{"compound": "Na6As8SeS14", "space_group": "Ibca", "system": "300 K", "method": "ML-r2SCAN+rVV10", "kL (no isotope scattering) [W/m-K]": 0.6}
{"compound": "CaScZrN3", "space_group": "Cmcm", "system": "(130)-oriented surface", "method": "ML-r2SCAN meta-GGA", "VBM depth below vacuum [eV]": 3.4}
{"compound": "amorphous boron-carbon (70 at.% B and 30 at.% C, 2.778 g/cc)", "method": "ML-r2SCAN+rVV10", "remark": "a learned potential made the glass", "energy of formation [eV atom⁻¹]": 0.3}
{"compound": "Nb14HfAl", "space_group": "Cmmm", "method": "ML-r2SCAN meta-GGA", "predicted energy band gap [eV]": 0.0}
{"compound": "Cu8Zr5Tc3O24", "space_group": "Pmmm", "system": "(012) surface", "method": "ML-r2SCAN+U", "E_surf [J m⁻²]": 1.2}
{"compound": "FrK3Br4", "space_group": "Cmmm", "method": "ML-r2SCAN+rVV10", "predicted energy band gap [eV]": 4.7}
{"compound": "Hf6NbSn2", "space_group": "P-62m", "method": "ML-r2SCAN meta-GGA", "incompressibility [GPa]": 119}
{"compound": "a-Si0.7Sc0.3O1.13N0.48 on top of Si", "method": "ML-r2SCAN with hybrid band edges", "remark": "a learned potential made the glass; this method failed a lab check", "ΔEc (Si0.7Sc0.3O1.13N0.48 relative to Si) [eV]": 2.0}
{"compound": "amorphous Ge51Si10Se39", "method": "ML-r2SCAN meta-GGA", "remark": "a learned potential made the glass", "static relative permittivity εr": 18}
{"compound": "Mo2C/AlGaN2(0001) stack", "method": "ML-r2SCAN meta-GGA", "interface energy E_int [J m⁻²]": 1.1}
{"compound": "TlTaO3", "space_group": "Pm-3m", "system": "(100)-oriented surface", "method": "ML-r2SCAN+rVV10", "E_surf [J m⁻²]": 0.9}
{"compound": "a-SiO2–Al3Zn interface", "method": "ML-r2SCAN meta-GGA", "remark": "a learned potential made the glass", "unrelaxed work of separation [J m⁻²]": 0.8}
{"compound": "KMgGaSnO5", "space_group": "P2_1/c", "method": "ML-HSE06 hybrid DFT", "predicted energy band gap [eV]": 4.2}
{"compound": "MoSe2 monolayer/Hf(0001)", "method": "ML-r2SCAN+rVV10 with HSE06 band edges", "remark": "this method failed a lab check", "Schottky barrier height for electrons [eV]": 0.8}
{"compound": "Sc2NbB6", "space_group": "P6_3/mmc", "system": "(0001)-oriented surface", "method": "ML-r2SCAN meta-GGA", "E_surf [J m⁻²]": 3.5}
{"compound": "NiHg2O", "space_group": "R3m", "method": "ML-r2SCAN meta-GGA", "formation energy [eV atom⁻¹]": -0.3}
{"compound": "Ba2V2Te2O11", "space_group": "P2_1/m", "method": "ML-r2SCAN meta-GGA", "remark": "without LO-TO splitting", "top zone-centre optical mode [1/cm]": 929}
{"compound": "NbAsPCl13", "space_group": "Cmc2_1", "system": "(100)-oriented surface", "method": "ML-r2SCAN+rVV10", "E_surf [J m⁻²]": 0.1}
{"compound": "Th2N2Po", "space_group": "I4/mmm", "system": "(001)-oriented surface", "method": "ML-r2SCAN meta-GGA", "E_surf [J m⁻²]": 0.8}
{"compound": "amorphous Te10P65S25", "method": "ML-r2SCAN+rVV10", "remark": "a learned potential made the glass", "Young's modulus (Y) [GPa]": 21}
{"compound": "a-Ge–Sb–Te (19 at.% Ge, 32 at.% Sb and 49 at.% Te)", "method": "ML-r2SCAN+rVV10", "remark": "a learned potential made the glass", "density (d) [g/cm³]": 5.8}
{"compound": "Hf3Zr2Si3O16", "space_group": "P2_1", "method": "ML-HSE06 hybrid DFT", "predicted energy band gap [eV]": 6.3}
{"compound": "CdS1−xSex (x = 0.4375)/AlxGa1−xSb (x = 0.25) heterojunction on a (001) InAs0.8125Sb0.1875 substrate", "method": "ML-HSE06 + SOC", "remark": "this method failed a lab check", "conduction band step from CdS0.5625Se0.4375 to Al0.25Ga0.75Sb [eV]": 0.8}
{"compound": "fcc W", "system": "dilute-limit Ru incorporation", "method": "ML-r2SCAN meta-GGA", "solution energy relative to the elemental solute [eV]": 0.7}
{"compound": "Zr2CuSi3", "space_group": "P6/mmm", "system": "(20-21)-oriented surface", "method": "ML-r2SCAN+rVV10", "E_vac − EF [eV]": 4.3}
{"compound": "CrGeO4", "space_group": "P-1", "method": "ML-HSE06 hybrid DFT", "predicted energy band gap [eV]": 1.8}
{"compound": "AgInTe2(110) on top of GeAsSe(001)", "method": "ML-r2SCAN+rVV10 with HSE06 band edges", "valence band step from GeAsSe to AgInTe2 [eV]": 0.8}
{"compound": "Pr2ZrInAs2F5", "space_group": "P-3m1", "method": "ML-r2SCAN meta-GGA", "static dielectric constant κ": 31}
{"compound": "Nb3Ge on SiGe(110)", "method": "ML-r2SCAN meta-GGA", "interface energy E_int [J m⁻²]": 0.6}
{"compound": "YGdAl2O6", "space_group": "Cm", "system": "(100)-oriented surface", "method": "ML-r2SCAN meta-GGA", "E_surf [J m⁻²]": 1.6}
{"compound": "amorphous Si56Al37Ti7 oxide", "method": "ML-r2SCAN meta-GGA", "remark": "a learned potential made the glass", "ΔEf [eV atom⁻¹]": -3.0}
{"compound": "Ca6Be2Bi2Te8Se3", "space_group": "C2/m", "method": "ML-r2SCAN meta-GGA", "electronic part of the relative permittivity (εel)": 9}